At the ML-r²SCAN + spin-orbit coupling level, Sc₃In₉SbAs₃O₂₈ in #4 shows a VB spin-splitting coefficient α of 0.0606 eV Å.
According to ML-r²SCAN + spin-orbit coupling, K4OI2 in P21/m has a VB spin-splitting coefficient α of 0.0000 eV Å.
At the ML-r²SCAN + spin-orbit coupling level, Mn₄SiSe₂ in #139 shows a VB spin-splitting coefficient α of 0.0000 eV Å.
According to ML-r²SCAN + spin-orbit coupling, KBr₂F₁₁ in #140 has a VB spin-splitting coefficient α of 0.0000 eV Å.
At the ML-r²SCAN + spin-orbit coupling level, Bi3AlSe6 in Cmc21 shows a VB spin-splitting coefficient α of 0.3539 eV Å.
At the ML-r²SCAN + spin-orbit coupling level, SnSeS in #25 shows a VB spin-splitting coefficient α of 0.1267 eV Å.
At the ML-r²SCAN + spin-orbit coupling level, SnInSe₃ in #1 shows a VB spin-splitting coefficient α of 0.2706 eV Å.
According to ML-r²SCAN + spin-orbit coupling, CsKPtP₂ in #63 has a VB spin-splitting coefficient α of 0.0000 eV Å.